VPt on 4H-SiC(000-1)
functional: ML-DFT (r2SCAN)
energy per unit interface area: 1.29 J m-2

Ir contact to c-BN(001)
functional: ML-DFT (r2SCAN)
energy per unit interface area: 4.61 J m-2

Hf5Sn3 contact to Si(111)
functional: ML-DFT (r2SCAN)
energy per unit interface area: 0.28 J m-2

ZrNi2Si2 contact to Si(100)
functional: ML-DFT (r2SCAN)
energy per unit interface area: 1.27 J m-2

ErSb contact to GaN(10-10)
functional: ML-DFT (r2SCAN)
energy per unit interface area: 0.66 J m-2

NbSn2 contact to AlAs(110)
functional: ML-DFT (r2SCAN)
energy per unit interface area: 1.07 J m-2

TiCu2Al on BP(110)
functional: ML-DFT (r2SCAN)
energy per unit interface area: 1.54 J m-2

ZrSi2 contact to Cd2SeTe(110)
functional: ML-DFT (r2SCAN)
energy per unit interface area: 0.22 J m-2